Machine-learning estimates, not calculations

[ML-estimated r²SCAN+rVV10] ZrS(001) on top of Sr4P2O(001) (remark: this method failed a lab check: work of separation): ideal work of separation = 0.41 J/m²
[ML-estimated r²SCAN+rVV10] BaPd(010) on top of Ni3S2(10-11): ideal work of separation = 1.36 J/m²
[ML-estimated r²SCAN+rVV10] AlB2(0001) on top of tetragonal MoO2(100): ideal work of separation = 3.24 J/m²
[ML-estimated r²SCAN+rVV10] ThTe(111) on top of SmRh(111): ideal work of separation = 2.93 J/m²
[ML-estimated r²SCAN+rVV10] Pm-3m HfRu(110) on P63/mmc YSF(10-10) (remark: this method failed a lab check: work of separation): ideal work of separation = 1.44 J/m²
[ML-estimated r²SCAN+rVV10] ZrRh3(111) on top of ZnSnF6(01-12) (remark: this method failed a lab check: work of separation): ideal work of separation = 0.96 J/m²
[ML-estimated r²SCAN+rVV10] TiAl(001) on top of Ca3PN(110) (remark: this method failed a lab check: work of separation): ideal work of separation = 0.93 J/m²
[ML-estimated r²SCAN+rVV10] Li3PO4(100) on top of SrMg2Bi2(10-11): ideal work of separation = 0.59 J/m²
[ML-estimated r²SCAN+rVV10] ZrSi2(001) on top of V6Si5(110): ideal work of separation = 3.04 J/m²
[ML-estimated r²SCAN+rVV10] P63/mmc Mo2GaC(0001) on P6/mmm YCu5(10-10): ideal work of separation = 3.68 J/m²
[ML-estimated r²SCAN+rVV10] TiB(210) on top of TaB2(10-11): ideal work of separation = 3.74 J/m²
[ML-estimated r²SCAN+rVV10] Sr2NBr(10-11) on top of LaCuOSe(101): ideal work of separation = 0.7 J/m²
[ML-estimated r²SCAN+rVV10] W2C(010) on top of Sr2ZnN2(110) (remark: this method failed a lab check: work of separation): ideal work of separation = 3.24 J/m²
[ML-estimated r²SCAN+rVV10] TiC(100) on top of Ti6Ge5(110): ideal work of separation = 2.79 J/m²
[ML-estimated r²SCAN+rVV10] FeAl6(100) on top of Ir(110): ideal work of separation = 5.45 J/m²
[ML-estimated r²SCAN+rVV10] Pd2B(101) on top of SrCu2O2(100) (remark: this method failed a lab check: work of separation): ideal work of separation = 1.71 J/m²
[ML-estimated r²SCAN+rVV10] LaRh2(111) on top of Li(110): ideal work of separation = 1.77 J/m²
[ML-estimated r²SCAN+rVV10] TiSi2(010) (Fddd) on top of In2Ge2O7(010) (remark: this method failed a lab check: work of separation): ideal work of separation = 2.11 J/m²
[ML-estimated r²SCAN+rVV10] Cu(111)/Mo2B(101) (CuAl2 structure) (remark: this method has passed no lab check, and failed one on pairs that react): ideal work of separation = 3.6 J/m²
[ML-estimated r²SCAN+rVV10] TiGa3(101) on top of Ir3Si4(100): ideal work of separation = 2.95 J/m²
[ML-estimated r²SCAN+rVV10] PtIn2(110) on top of tetragonal HfO2(100) (remark: this method failed a lab check: work of separation): ideal work of separation = 0.79 J/m²
[ML-estimated r²SCAN+rVV10] SrPd5(10-10) on top of cubic GaN(111)A (remark: this method failed a lab check: work of separation): ideal work of separation = 3.48 J/m²
[ML-estimated r²SCAN+rVV10] TiAl(001) on top of CoB(210): ideal work of separation = 5.16 J/m²
[ML-estimated r²SCAN+rVV10] SrPd5(10-10) on top of ScB2(11-20): ideal work of separation = 4.65 J/m²
[ML-estimated r²SCAN+rVV10] RbAlF4(100) on top of Sr2Si(010): ideal work of separation = 0.64 J/m²
[ML-estimated r²SCAN+rVV10] YGa2(10-11) on top of Ag(111): ideal work of separation = 1.94 J/m²
[ML-estimated r²SCAN+rVV10] ZrGe2(001) on top of hexagonal La(0001): ideal work of separation = 2.46 J/m²
[ML-estimated r²SCAN+rVV10] Th3P4(110) on top of cubic CdS(110): ideal work of separation = 1.05 J/m²
[ML-estimated r²SCAN+rVV10] Mo2C(010) on top of HoTl(111): ideal work of separation = 3.45 J/m²
[ML-estimated r²SCAN+rVV10] Nb2Se(001) on top of InGaZnO4(11-20) (remark: this method failed a lab check: work of separation): ideal work of separation = 1.19 J/m²
[ML-estimated r²SCAN+rVV10] Gd3GaO6(110) on top of TlCl(100): ideal work of separation = 0.61 J/m²
[ML-estimated r²SCAN+rVV10] Cu(110) on top of MoC(10-11): ideal work of separation = 3.11 J/m²